Estimates from a network trained on simulations for possibly hypothetical materials

| Formula | Functional | Remark | eWF [eV] |
|---|---|---|---|
| Ni3W/a-Al2O3 interface | ML-r²SCAN | a learned potential made the glass; this method failed a lab check | 4.3 |
| IrSb/a-HfSiO4 interface | ML-r²SCAN | a learned potential made the glass; this method failed a lab check | 4.9 |
| largely disordered Lu3Nb on amorphous HfO2 | ML-r²SCAN | a learned potential made the glass; this method failed a lab check | 3.4 |
| Pt3Sb/a-Al2O3 interface | ML-r²SCAN | a learned potential made the glass; this method failed a lab check | 5.0 |
| crystalline MoSc/a-Al2O3 interface, with 7 O/nm² at the interface | ML-r²SCAN | a learned potential made the glass; this method failed a lab check | 3.2 |
| Pb3Sn/a-ZrO2 interface | ML-r²SCAN | a learned potential made the glass; this method failed a lab check | 4.2 |
| FeNi/a-Al2O3 interface | ML-r²SCAN | a learned potential made the glass; this method failed a lab check | 4.4 |
| Ru/a-HfSiO4 interface, with 2 O/nm² at the interface | ML-r²SCAN | a learned potential made the glass; this method failed a lab check | 4.9 |